{"compound": "Gd2In3Sn3", "space_group": "Pmmm", "method": "ML-r²SCAN", "d ln μ/d ln V of the magnetic moment μ": 0.08}
{"compound": "Mn4NiAg3S12", "space_group": "P4/nmm", "method": "ML-r²SCAN", "d ln μ/d ln V of the magnetic moment μ": 0.71}
{"compound": "SiIr5", "space_group": "P-62m", "method": "ML-r²SCAN", "d ln μ/d ln V of the magnetic moment μ": 6.22}
{"compound": "Ta5Si4Cr", "space_group": "P4/mmm", "method": "ML-r²SCAN", "d ln μ/d ln V of the magnetic moment μ": 3.36}
{"compound": "V5Mg2", "space_group": "I4/mmm", "method": "ML-r²SCAN", "d ln μ/d ln V of the magnetic moment μ": 3.65}
{"compound": "TiCo4Mg5", "space_group": "P4/mmm", "method": "ML-r²SCAN", "d ln μ/d ln V of the magnetic moment μ": 1.35}
{"compound": "Eu3Mn2Be2S4", "space_group": "P-3m1", "method": "ML-r²SCAN", "d ln μ/d ln V of the magnetic moment μ": 0.11}
{"compound": "IrMnPt6", "space_group": "P4/mmm", "method": "ML-r²SCAN", "d ln μ/d ln V of the magnetic moment μ": 0.57}
{"compound": "Mn3CoPt3", "space_group": "Pm-3m", "method": "ML-r²SCAN", "d ln μ/d ln V of the magnetic moment μ": 0.39}
{"compound": "CrTa9V2", "space_group": "P4/mmm", "method": "ML-r²SCAN", "d ln μ/d ln V of the magnetic moment μ": 4.15}
{"compound": "BaMnTe3", "space_group": "R-3", "method": "ML-r²SCAN", "d ln μ/d ln V of the magnetic moment μ": 0.38}
{"compound": "RbCrF6", "space_group": "R-3", "method": "ML-r2SCAN+U", "d ln μ/d ln V of the magnetic moment μ": 0.02}
{"compound": "MnPO3F", "space_group": "P-1", "method": "ML-r²SCAN", "d ln μ/d ln V of the magnetic moment μ": 0.04}
{"compound": "MnBa2TaO8", "space_group": "Cmmm", "method": "ML-r2SCAN+U", "d ln μ/d ln V of the magnetic moment μ": 0.64}
{"compound": "Al3CuO", "space_group": "Pm-3m", "method": "ML-r²SCAN", "d ln μ/d ln V of the magnetic moment μ": 1.57}
{"compound": "SrCu3Ti4O12", "space_group": "Im-3", "method": "ML-r²SCAN", "d ln μ/d ln V of the magnetic moment μ": 0.18}